# Output of a DFT surrogate for possibly hypothetical materials (not simulated directly)

When the junction between PbSn0.5Ti0.5O3 and Ba0.5Pb0.5TiO3, coherently strained to (001)-oriented SrTiO3 is calculated with an ML model of a dielectric-dependent hybrid with spin–orbit coupling (remark: this method failed a lab check), the valence band discontinuity ΔEv (positive if higher in PbSn0.5Ti0.5O3) is -0.14 eV.
We ran ML-r2SCAN on a learned potential's paths on Mg vacancy diffusion in MgSc2(SeO3)4 in No. 2 (ion charge: 2, path: the easiest) and found that its migration barrier is 1.42 eV.
We ran ML-HSE06 with spin–orbit coupling on the junction between Si0.90625Ge0.0625Sn0.03125 and SiGe (Ge fraction 0.75), coherently strained to (001)-oriented Si0.75Ge0.25 (remark: this method failed a lab check) and found that its conduction band discontinuity ΔEc (positive if higher in Si0.25Ge0.75) is 0.31 eV.
We ran ML-DFT-r2SCAN on AuGaCu4Al2 in No. 51 and found that its enthalpy of formation is -0.18 eV atom⁻¹.